Predictions of a model fitted to DFT for known or invented materials

ML-r²SCAN run on B2Cu2Nb [I4/mmm] (remark: probably metallic, and in good metals electrons carry most of the heat) finished: minimum lattice thermal conductivity κ_min = 1.87 W/mK
ML-r2SCAN+U+rVV10 shifted to the HSE06 gap run on Cl6Cs2MgMn [Fm-3m] finished: Abbe's number = 45.0